{"formula": "tetragonal AgInSe2(101) on a monoclinic HfSe3(001) substrate", "xc": "ML-r2SCAN+rVV10 with HSE06 band edges", "valence band lineup (AgInSe2 measured from HfSe3) [eV]": 0.02}
{"formula": "Cs4Ac2AgBi2BSe10", "sg": "P21/m", "xc": "ML-r2SCAN+rVV10", "m_h [m_e]": 1.65}
{"formula": "SrAg2Ga2", "sg": "I4/mmm", "xc": "ML-r2SCAN", "ΔE_f [eV per atom]": -0.32}
{"formula": "amorphous Al2O3–BaO–SiO2 (25.8 mol% Al2O3, 50.3 mol% BaO, 23.9 mol% SiO2)", "xc": "ML-r2SCAN with HSE06's shift", "remark": "a learned potential made the glass; this method failed a lab check", "estimated optical band gap E_g from the Tauc plot [eV]": 5.44}
{"formula": "cubic Sn31ZnO32", "sg": "No. 221", "case": "temperature: 300", "xc": "ML-r2SCAN", "isotope-pure κ_ph at room temperature, averaged over directions (BTE, r2SCAN) [W/m-K]": 2.80}
{"formula": "monoclinic La2Si2O7(011) deposited on hexagonal Ru2B3(10-11)", "xc": "ML-r2SCAN+rVV10", "remark": "this method failed a lab check", "ideal work of separation (W_sep) [J/m^2]": 1.41}
{"formula": "cubic Zn3SbN", "sg": "No. 221", "case": "absolute temperature 300 K", "xc": "ML-r2SCAN", "lattice thermal conductivity κ_pure of isotopically pure material [W/m-K]": 2.72}
{"formula": "rhombohedral Ge3Ir2S3", "sg": "No. 148", "case": "vacancy on the Ge sublattice", "xc": "ML-HSE06", "remark": "further charges may be stable", "acceptor ionization energy (0/1-) [eV]": 0.22}
{"formula": "monoclinic MgCu10W3N2O22", "sg": "No. 11", "case": "absolute temperature 300 K", "xc": "ML-r2SCAN", "lattice thermal conductivity κ_pure of isotopically pure material [W/m-K]": 1.76}
{"formula": "ZnF2(110) (rutile type)–Pd(001) interface", "xc": "ML-r2SCAN+rVV10 with HSE06 band edges", "barrier height Φ_Bn [eV]": 1.85}
{"formula": "stack of two InS monolayers", "xc": "ML-r2SCAN+rVV10", "remark": "this method failed a lab check", "work of adhesion (W_ad) [J/m^2]": 0.244}
{"formula": "Ta-terminated TaN(0001) (ε-TaN structure)–Rh(001) interface", "xc": "ML-r2SCAN+rVV10", "remark": "this method failed a lab check", "separation work [J/m^2]": 6.59}
{"formula": "YSc2Al6Si3Ge3", "sg": "I4/mmm", "xc": "ML-r2SCAN", "ΔE_f [eV per atom]": -0.38}
{"formula": "trigonal TlZnInCl6", "sg": "No. 149", "xc": "ML-DD-r2SCANH with spin-orbit coupling", "estimated electronic band gap [eV]": 5.44}
{"formula": "HfCo2Si2", "sg": "I4/mmm", "xc": "ML-LAK", "ΔE_f [eV per atom]": -0.75}
{"formula": "K0.5Na0.5TaO3/BaSnO3 (substrate: SmScO3(001))", "xc": "an ML model of a dielectric-dependent hybrid + SOC", "remark": "this method failed a lab check", "conduction band lineup (BaSnO3 measured from K0.5Na0.5TaO3) [eV]": -0.58}
{"formula": "C13H11NO4", "sg": "P-1", "case": "H and O on each other's sites, charge: 0", "xc": "ML-r2SCAN", "formation energy of a close antisite pair [eV]": 1.58}
{"formula": "Yb in contact with ZnO(10-10)", "xc": "ML-r2SCAN with HSE06 band edges", "remark": "this method failed a lab check", "barrier height Φ_Bn [eV]": -0.19}
{"formula": "monoclinic Ba2Ca2CuPt", "sg": "No. 8", "xc": "ML-PBEsol", "intrinsic resistivity at 300 K [uOhm cm]": 43.3}
{"formula": "BaSn0.25Ti0.75O3/NaTaO3 (substrate: SrTiO3(001))", "xc": "an ML model of a dielectric-dependent hybrid + SOC", "remark": "this method failed a lab check", "conduction band lineup (NaTaO3 measured from BaSn0.25Ti0.75O3) [eV]": 0.51}
{"formula": "amorphous TeO2–Al2O3–TiO2 (77.4 mol% TeO2, 19 mol% Al2O3, 3.6 mol% TiO2)", "xc": "ML-r2SCAN", "remark": "a learned potential made the glass", "formation energy per atom [eV per atom]": -1.97}
{"formula": "(0001) rhombohedral ZnIn3 surface", "sg": "No. 166", "xc": "ML-r2SCAN", "vacuum work function [eV]": 3.96}
{"formula": "Ba0.5Sr0.5HfO3/LaScO3 (substrate: NaTa0.25Nb0.75O3(001))", "xc": "an ML model of a dielectric-dependent hybrid + SOC", "remark": "this method failed a lab check", "valence band lineup (Ba0.5Sr0.5HfO3 measured from LaScO3) [eV]": -0.50}
{"formula": "Ca8LaPt6", "sg": "R-3", "xc": "ML-r2SCAN+rVV10", "modulus of rigidity (G) [GPa]": 21.9}
{"formula": "rhombohedral Ga7Se10", "sg": "No. 155", "case": "Cl-on-Se substitution, at the defect's most favorable μ limit", "xc": "ML-r2SCAN+rVV10 with HSE06 band edges", "remark": "further charges may be stable", "defect formation enthalpy with the Fermi energy at midgap [eV]": 0.73}
{"formula": "orthorhombic Sc2Cu3", "sg": "No. 43", "xc": "ML-r2SCAN", "bulk modulus [GPa]": 98}
{"formula": "tetragonal In2AsP", "sg": "No. 115", "case": "H in an interstitial position", "xc": "ML-HSE06", "remark": "further charges may be stable", "(1+/0) charge transition level above the VBM [eV]": 0.89}
{"formula": "InN", "sg": "P63mc", "case": "interstitial N", "xc": "ML-r2SCAN with HSE06 band edges", "remark": "further charges may be stable", "(1+/0) charge transition level above the VBM [eV]": 0.76}
{"formula": "rhombohedral K6ZnF12", "sg": "No. 148", "xc": "ML-HSE06", "estimated electronic band gap [eV]": 1.55}
{"formula": "rhombohedral La6TeO12", "sg": "No. 148", "case": "La diffusion via vacancies, ion charge: 3, path: the easiest", "xc": "ML-HSE06 on a learned potential's paths", "diffusion energy barrier [eV]": 2.25}
{"formula": "orthorhombic LuYPtCu", "sg": "No. 38", "xc": "ML-r2SCAN", "free-carrier plasma frequency [eV]": 4.06}
{"formula": "R-3m AgScO2(0001) on P42/nmc HfO2(001), fit 2", "xc": "ML-r2SCAN+rVV10 with HSE06 band edges", "valence band lineup (AgScO2 measured from HfO2) [eV]": 4.40}